Surrogate-model predictions

HfZrO4 [Pc], Co_i defect and one Be atom in place of a host Hf atom on neighbouring sites, an ordered alloy; ML-HSE06; energy lowering upon pairing, Be_Hf(0) + Co_i(+3) → Be_Hf–Co_i(+3): 2.53 eV